Estimates, from a fitted model

# ML-estimated static permittivity; ML-estimated highest phonon frequency [cm⁻¹]; ML-estimated band gap energy [eV]
P-1 BaSc2(SO3)4: 8.7, 1100, 5.28
Ba4H6O11Ti2: 13.8, 2400, 4.16
calcium neodymium scandium oxide Ca4NdSc3O10: 19.2, 700, 5.38
Ca2NiO7Si2: 11.4, 1000, 5.19
O5PSnTa: 39.4, 1100, 3.10
strontium samarium tantalum oxide Sr2SmTaO6: 26.9, 780, 4.44
cadmium barium manganese oxide Cd0.8Ba0.2MnO3 (Pnma): 26.2, 660, 1.63
BaPH4C3N2O4: 5.5, 2900, 4.35
lutetium cerium indium oxide Lu0.9985Ce0.0015InO3: 12.0, 630, 3.69
zinc nickel oxide Zn1.7Ni1.3O4 (Fd-3m): 13.2, 610, 1.01
strontium tin sulfide SrSnS3: 16.7, 340, 1.68
calcium nickel fluoride CaNi2F6: 5.4, 510, 5.92
AsBO8Pb4: 26.0, 1200, 3.05
AsGaO6Ti: 20.0, 930, 3.35
Cm Ba4YAl3O10: 14.1, 840, 5.69
F9Rb3Sb2: 8.4, 530, 5.13
yttrium chromium oxide Y0.12Cr1.88O3: 14.0, 690, 3.08
B3Ca4GdS10: 11.0, 860, 3.12
calcium ytterbium oxide Ca3Yb2O6: 17.8, 620, 4.25
cesium copper silver chloride Cs2Cu3Ag2Cl9: 6.4, 320, 2.19
AsLiMgO4: 7.6, 900, 5.76
double perovskite IrMgO6Sm2: 17.0, 680, 0.84
cobalt lanthanum oxide Co2La2O5 (P-1): 25.5, 640, 1.74
aluminum gold sulfide AlAu3S6: 10.9, 490, 1.51
Ge2Mg2O8Zr: 11.4, 860, 5.29
TlO: 22.5, 440, 1.43
AsB3Ca8O26Pd6: 12.2, 1100, 1.78
K2La4Ni2O9: 22.3, 720, 2.48
nickel hafnium niobium oxide NiHfNb2O8: 22.6, 880, 2.98
Pmn21 TiFe(NO4)2: 10.5, 1400, 2.63
BrNaOPb: 13.0, 490, 3.12
calcium tungsten oxide CaWO3: 18.9, 730, 0.59